Machine-learning estimates, not calculations

InGaZnO4 (space group P2/m), missing Ga atom beside Ta on the Ga site, an ordered alloy | ML-HSE06 | binding energy (positive if they attract) (between neutral defects): 4.87 eV
hexagonal GaN, Ga_i interstitial beside iron on the gallium site | ML-estimated HSE06 | complex binding energy, Fe_Ga(-1) + Ga_i(+1) → Fe_Ga–Ga_i(0): 1.95 eV
tetragonal rutile SnO2, Hf_Sn-V_Sn pair | ML-estimated HSE06 | energy lowering upon pairing, Hf_Sn(0) + v_Sn(0) → Hf_Sn–v_Sn(0): 1.06 eV
monoclinic HfO2, nearest-neighbor pair of a Ni atom at an interstitial site and a F interstitial | ML-predicted HSE06 | complex binding energy with E_F at the conduction band's bottom: 0.11 eV
α-Al2O3, interstitial Mn next to interstitial O | ML-predicted HSE06 | binding energy evaluated at mid-gap: 1.84 eV
4H-SiC, extra Li atom between lattice sites in the first coordination shell of a single Sc atom replacing Si | ML-HSE06 | energy gain upon Sc_Si(-1) + Li_i(+1) → Sc_Si–Li_i(0): 0.99 eV
β-Si3N4, Si_N substitution beside substitutional sulfur on the nitrogen sublattice | ML-HSE06 | binding energy with pair and constituents neutral: 2.7 eV
diamond cubic Si (space group Fd-3m), Sb_Si-Na_i pair | ML-HSE06 | binding energy with pair and constituents neutral: -0.05 eV
hafnon (HfSiO4), nearest-neighbor pair of Na on the Hf site and In on the Hf site | ML-HSE06 | binding energy of the complex formed via In_Hf(-1) + Na_Hf(-2) → In_Hf–Na_Hf(-3): -0.41 eV
wurtzite AlN, missing Al atom paired with interstitial Li | ML-predicted HSE06 | Fermi-level-dependent binding energy at the conduction band's bottom: 3.73 eV
zinc-blende GaAs, Fe atom occupying a Ga site beside an Ag atom occupying a Ga site | ML-predicted HSE06 | complex binding energy for total charge -2: 0 eV
HfZrO4 (space group Pc), Mg on Zr's site next to a vacancy of Zr, an ordered alloy | ML-predicted HSE06 | binding energy (positive if they attract) (Mg_Zr(-2) + v_Zr(-1) → Mg_Zr–v_Zr(-3)): 0.34 eV